Machine-learning estimates, not calculations

## C (carbon) [Fd3̄m, no. 227], nearest-neighbor Al_C–Cuᵢ pair
surrogate HSE06 results
association energy (neutral defects, > 0 is attractive): 4.29 eV

## HfZrO₄ (HZO) [Pc, no. 7], nearest-neighbor Ti_Hf–W_Hf pair, chemically ordered alloy
surrogate HSE06 results
association energy (Ti_Hf⁰ + W_Hf⁰ ⇌ (Ti_Hf-W_Hf)⁰, > 0 is attractive): 0.11 eV